Calculated results with some random noise added

bulk hexagonal BN, 1NN complex of a vacancy left by a missing B atom with C occupying one N site
functional: approximate HSE06
remark: C_N–v_B(-3) may not be converged; C_N–v_B can rearrange into a lower defect
transition level above valence band (-2/-3): 4.25 eV

wurtzite GaN, C_Ga-Mn_Ga complex
functional: approximate HSE06
transition level above valence band (+2/+1): 0.65 eV

alpha-quartz SiO2 (P3221), Mg-on-Si substitution in the first coordination shell of C occupying one Si site
functional: approximate HSE06
remark: C_Si–Mg_Si can rearrange into a lower defect
location of ε(-1/-2) above the valence band edge: 2.8 eV

HfZrO4 (Pc), Sr-on-Hf substitution directly beside Sr at a site normally held by Hf, an ordered alloy
functional: approximate HSE06
remark: the host may rearrange around Sr_Hf–Sr_Hf(0)
0/-2 level, VBM-referenced: 1.45 eV

bixbyite In2O3, C on the O site paired with a W_In substitution
functional: approximate HSE06
remark: C_O–W_In(+5) has rearranged away from the named sites; the host may rearrange around C_O–W_In(+5); C_O–W_In(+5) may not be converged; a level of C_O–W_In may be missing
+5/+3 charge-state transition energy above the VBM: 0.9 eV

monoclinic Ga2O3, complex of Sn at a Ga site and an extra, interstitial H atom
functional: approximate HSE06
thermodynamic charge transition level (+2/0) from the valence band: 3.96 eV

quartz-type GeO2, Y on the Ge sublattice and Si at a site normally held by Ge side by side
functional: approximate HSE06
remark: Si_Ge–Y_Ge can rearrange into a lower defect; the host may rearrange around Si_Ge–Y_Ge(+1)
ε(+1/0) above the valence band maximum: 1.25 eV

zinc-blende GaAs, complex of a Si atom occupying a Ga site and a V_Ga vacancy
functional: approximate HSE06
transition level above valence band (0/-1): 0.22 eV